Within ML-r2SCAN+rVV10, Mn5 Th3 (Cmcm, #63) is found to have a modulus of rigidity (G) of 34 GPa.
Within ML-r2SCAN+U, Ba4 Mn3 O10 (I4/mmm, #139) is found to have a formation enthalpy of -2.5 eV atom⁻¹.
Within ML-DFT-HSE06, Ag1 Br6 Rb2 Rh1 (P-3m1, #164) is found to have an estimated VBM–CBM gap of 2.4 eV.
Within ML-DFT-PBEsol, O16 Ti1 Zr7 (F-43m, #216) (remark: without LO-TO splitting) is found to have a top zone-centre optical mode of 738 1/cm.
Within ML-DFT-r2SCAN, the Co5 Mn1 Pt6(11-1) surface (P2/m, #10) is found to have a WF of 4.9 eV.
Y2CoSn (I4/mmm) was studied in ML-DFT-PBEsol, where its room-temperature resistivity equals 65 μΩ-cm.
the Be3 Ge1 La2(111) surface (Fmmm, #69) was studied in ML-DFT-r2SCAN, where its specific surface energy equals 1.0 J m-2.
a Pm-3m NbO(100)/P-3m1 Ta2C(01-11) junction, coincidence cell 2 was studied in ML-r2SCAN+rVV10 (remark: this method failed a lab check), where its ideal work of separation equals 4.4 J m-2.
Within ML-DFT-HSE06, Mn3 O38 Yb12 Zn6 (P-1, #2) is found to have an estimated VBM–CBM gap of 1.3 eV.
the Al1 Ni1 W1(11-21) surface (P3_212, #153) was studied in an ML model of the study of adsorption in HSE06 (starting from r2SCAN's structures), where its HSE06 adsorption energy of S equals -2.7 eV.
Within ML-r2SCAN+rVV10 with HSE06 band edges, Tl vacancy in Na2LiPa3TlCu2S9 (P21/c) (in the growth that favours it most) (remark: further charges may be stable) is found to have a midgap formation energy of -0.1 eV.
Within ML-r2SCAN+rVV10 with HSE06 band edges, a P6_3/mmc TaS2(0001)/R-3m NiCl2(0001) stack (remark: this method failed a lab check) is found to have an n-SBH of 2.2 eV.
Be1 Se5 Te4 (I4, #79) was studied in ML-r2SCAN+rVV10, where its electron effective mass equals 0.26 m_e.
amorphous Cu oxynitride with 51% N was studied in ML-r2SCAN+rVV10 (remark: a learned potential made the glass), where its Young modulus equals 64 GPa.
Gd1 In3 O6 (P2/c, #13) was studied in ML-DFT-r2SCAN, where its electron effective mass equals 0.3 m_e.
Within ML-DFT-r2SCAN, Co1 La1 O2 Sr1 (P4/mmm, #123) is found to have a plasma frequency ω_p of 1.8 eV.
a P6/mmm ThIr5(0001)/Fm-3m SrF2(111) stack was studied in ML-r2SCAN+rVV10 with HSE06 band edges (remark: this method failed a lab check), where its n-SBH equals 3.1 eV.
Within ML-DFT-r2SCAN, the Pd3 Sr1 Zn2(001) surface (P2/m, #10) is found to have a specific surface energy of 1.1 J m-2.
H1 Li4 (R-3m, #166) was studied in ML-DFT-r2SCAN, where its modulus of rigidity (G) equals 9 GPa.
Within ML-DFT-r2SCAN, the (111) surface of Ba2NiWO6 (Fm-3m) (from the bulk band edges) is found to have an ionisation energy of 4.7 eV.
The (110) surface of Bi4Te5 (P4/mmm) was studied in ML-r2SCAN+rVV10, where its WF equals 4.2 eV.
Within ML-DFT-r2SCAN, the a-SiO2/a-HfO2 interface with Sr–Li oxide interlayer (cation ratio 50:50) (remark: a learned potential made the glass; this method failed a lab check; the HfO2 is largely crystalline) is found to have a shift in threshold voltage of -1.05 V.
C3 Hf1 Ti5 (C2/m, #12) was studied in ML-DFT-r2SCAN, where its modulus of rigidity (G) equals 112 GPa.
Within ML-DFT-r2SCAN, As3 Eu2 Pt4 Zn1 (Cmmm, #65) is found to have a formation enthalpy of -0.9 eV atom⁻¹.